# Estimates from a network trained on simulations for materials that may not exist (not calculations)

[ML-r²SCAN] MgNPS2 (C2/c), neutral vacant Mg site, magnesium-rich environment: formation energy = 6.33 eV
[ML-r2SCAN+U] Ba2VO3 (P-3m1), neutral O vacancy, O-rich: formation energy = 6.11 eV
[ML-r2SCAN+rVV10] KNaS2Zn (C2/c), neutral vacant S site, sulfur-rich environment: formation energy = 3.67 eV
[ML-r²SCAN] Ni2P4Sr (Fddd), neutral vacant P site, phosphorus-rich environment: formation energy = 1.92 eV
[ML-r²SCAN] CCa3Sn (Cmcm), neutral vacant C site, carbon-rich environment: formation energy = 0.96 eV
[ML-r²SCAN] Cr4Se8Sn (R-3m), neutral vacant Sn site, tin-rich environment: formation energy = 1.50 eV
[ML-r²SCAN] Ca3Y2Cu5O10 (P4/mmm), neutral O vacancy, O-rich: formation energy = 2.81 eV
[ML-r²SCAN] lanthanum titanium trioxide (R-3c), neutral vacant O site, oxygen-rich environment: formation energy = 6.51 eV
[ML-r2SCAN+rVV10] Ac12As5S15Y8 (P3), neutral vacant S site, sulfur-rich environment: formation energy = 5.16 eV
[ML-r²SCAN] Cd3Fe13 (Amm2), neutral vacant Cd site, cadmium-rich environment: formation energy = 1.07 eV
[ML-r2SCAN+U] Mn3S3Se3W (P4/ncc), neutral vacant S site, sulfur-rich environment: formation energy = 3.03 eV
[ML-r²SCAN] F8K3Pa (I4/mmm), neutral vacant Pa site, protactinium-rich environment: formation energy = 16.49 eV
[ML-r²SCAN] Os32PdSi7Sn8Ti16 (P6_3/mmc), neutral vacant Sn site, tin-rich environment: formation energy = 2.24 eV
[ML-r²SCAN] Li4PaS4 (C2/m), neutral Li vacancy, Li-rich: formation energy = 1.60 eV
[ML-r²SCAN] C3O4Sc8 (C2/m), neutral vacant O site, oxygen-rich environment: formation energy = 6.60 eV
[ML-r²SCAN] CaCdHfO4 (Pnma), neutral vacant Ca site, calcium-rich environment: formation energy = 9.69 eV
[ML-r²SCAN] Al4C2Si (P2_1/c), neutral vacant C site, carbon-rich environment: formation energy = 2.38 eV
[ML-r²SCAN] BiCaLiN2 (Pmmm), neutral vacant Ca site, calcium-rich environment: formation energy = 5.08 eV
[ML-r2SCAN+rVV10] In2Se2Te (I4_1md), neutral vacant In site, indium-rich environment: formation energy = 2.99 eV
[ML-r2SCAN+U] Cu2O4Sn (Fd-3m), neutral vacant O site, oxygen-rich environment: formation energy = 2.38 eV
[ML-r²SCAN] Sc2Au2Zn (P4/mbm), neutral Zn vacancy, Zn-rich: formation energy = 1.41 eV
[ML-r²SCAN] AsGeMg6N2 (P4_2/mnm), neutral vacant N site, nitrogen-rich environment: formation energy = 2.23 eV
[ML-r²SCAN] Cd3Pd7Ti5 (I4/mmm), neutral vacant Ti site, titanium-rich environment: formation energy = 1.70 eV
[ML-GGA-PBEsol] V9ZnAs3WS4O30 (P21), neutral S vacancy, S-rich: formation energy = 1.08 eV